Machine-learning estimates, not calculations

3C-SiC, Cl–vacancy pair moving on the Si sublattice, charge state +1
functional: ML-DFT-r2SCAN
migration barrier: 5.37 eV

diamond-cubic C, Au–vacancy pair moving on the C sublattice, charge state +1
functional: ML-estimated DFT-HSE06
migration barrier: 7.33 eV

zinc-blende CdTe, Ta–vacancy pair moving on the Cd sublattice, charge state +1
functional: ML-predicted DFT-r2SCAN
migration barrier: 1.46 eV

corundum Al₂O₃, diffusion of interstitial W, charge state +1
functional: ML-predicted DFT-r2SCAN
migration barrier: 2.9 eV

rhombohedral YOF, diffusion of interstitial Ba, charge state +2
functional: ML-DFT-HSE06
migration barrier: 2.18 eV

AlAs (F-43m), Ru migration by the interstitial mechanism, zinc-blende, charge +2
functional: ML-predicted DFT-r2SCAN
migration barrier: 1.52 eV

NiSi (Pnma), S migration by the vacancy mechanism, orthorhombic, on Si's site, paired with a vacancy of Si
functional: ML-predicted DFT-r2SCAN
migration barrier: 1.47 eV

LiTaO3 (R3c), Br migration by the interstitial mechanism, rhombohedral, charge -1
functional: ML-estimated DFT-r2SCAN
migration barrier: 1.09 eV

zinc-blende BN, diffusion of interstitial Be, charge state +2
functional: ML-estimated DFT-r2SCAN
migration barrier: 1.54 eV

zinc-blende GaAs, diffusion of interstitial Si, charge state +4
functional: surrogate DFT-r2SCAN
migration barrier: 1.63 eV

rhombohedral LaAlO₃, diffusion of interstitial As, charge state -1
functional: ML-DFT-r2SCAN
migration barrier: 0.92 eV

ZnSe (F-43m), Te migration by the interstitial mechanism, zinc-blende, charge 0
functional: surrogate DFT-r2SCAN
migration barrier: 0.75 eV

wurtzite AlN, diffusion of interstitial Br, charge state +3
functional: surrogate DFT-r2SCAN
migration barrier: 1.99 eV

β-Si₃N₄, diffusion of interstitial Cr, charge state 0
functional: surrogate DFT-r2SCAN
migration barrier: 0.36 eV

zinc-blende GaP, diffusion of interstitial Zr, charge state +1
functional: ML-DFT-HSE06
migration barrier: 1.94 eV

Cu2O (Pn-3m), Fe migration by the interstitial mechanism, cuprite, charge +1
functional: ML-DFT-r2SCAN
migration barrier: 0.45 eV

TiSi2 (Fddd), F migration by the interstitial mechanism, C54
functional: estimated DFT-r2SCAN
migration barrier: 0.83 eV

fluorite-type NiSi₂, Co–vacancy pair moving on the Si sublattice
functional: ML-estimated DFT-r2SCAN
migration barrier: 1.8 eV

ordered zinc-blende InGaAs₂, diffusion of interstitial W, charge state +4
functional: ML-DFT-HSE06
migration barrier: 1.42 eV